Estimates for ideal, clean interfaces

I4/mmm NbPd3(101) on Cmcm TiSi2(021) was studied in ML-predicted r2SCAN+rVV10, where its work of separation W_sep equals 4.1 J/m2.
Within ML-predicted r2SCAN+rVV10, Pm-3m YMg (100) on R-3m SrCN2 (01-12) (remark: this method failed a lab check: work of separation) is found to have a work of separation W_sep of 1.1 J/m2.
Within ML-predicted r2SCAN+rVV10, bixbyite-type In2O3 (110) covered by Na (110) (remark: this method failed a lab check: a work of adhesion's change between two substrates) is found to have a work of separation W_sep of 1.7 J/m2.
Within ML-predicted r2SCAN+rVV10, Fm-3m HfC (100) on Pm-3m ScPt3 (100) is found to have a work of separation W_sep of 2.8 J/m2.
Within ML-predicted r2SCAN+rVV10, I-42m Cu2ZnGeSe4 (001) on Pnma NaMgF3 (101) is found to have a work of separation W_sep of 0.5 J/m2.
Rh(111) on CoSi(110) (FeSi structure) was studied in ML-predicted r2SCAN+rVV10 (remark: this method has passed no lab check, and failed one on pairs that react), where its work of separation W_sep equals 4.2 J/m2.
Within ML-predicted r2SCAN+rVV10, Fm-3m Pd (111) on Fm-3m YP (100) is found to have a work of separation W_sep of 2.8 J/m2.
F-43m InP (100) on Amm2 KNbO3 (100) was studied in ML-predicted r2SCAN+rVV10, where its work of separation W_sep equals 0.7 J/m2.
Within ML-predicted r2SCAN+rVV10, P4/mmm FePd (001) on Fddd SrN6 (001) (remark: this method failed a lab check: work of separation) is found to have a work of separation W_sep of 2 J/m2.
I4/mcm W2B(211) on P4/nmm LaSF(001) was studied in ML-predicted r2SCAN+rVV10 (remark: this method failed a lab check: work of separation), where its work of separation W_sep equals 1.8 J/m2.
Within ML-predicted r2SCAN+rVV10, Im-3m Ta(110) on R3c LiTaO3(11-20) (remark: this method failed a lab check: work of separation) is found to have a work of separation W_sep of 2.4 J/m2.
Within ML-predicted r2SCAN+rVV10, V2C (110) covered by Hf (0001) (remark: this method has passed no lab check, and failed one on pairs that react) is found to have a work of separation W_sep of 4.2 J/m2.
PbWO4 (001) covered by Pt (111) was studied in ML-predicted r2SCAN+rVV10 (remark: this method failed a lab check: a work of adhesion's change between two substrates), where its work of separation W_sep equals 0.8 J/m2.
Within ML-predicted r2SCAN+rVV10, Fm-3m Au (100) on P-4m2 InGaAs2 (100) [zincblende (110)] (remark: this method failed a lab check: work of separation) is found to have a work of separation W_sep of 1.4 J/m2.
Pnma Co2Si (100) on R-3m NaYS2 (10-14) was studied in ML-predicted r2SCAN+rVV10 (remark: this method failed a lab check: work of separation), where its work of separation W_sep equals 1.7 J/m2.
BaO (110) covered by Zn (0001) was studied in ML-predicted r2SCAN+rVV10 (remark: this method failed a lab check: a work of adhesion's change between two substrates), where its work of separation W_sep equals 1.1 J/m2.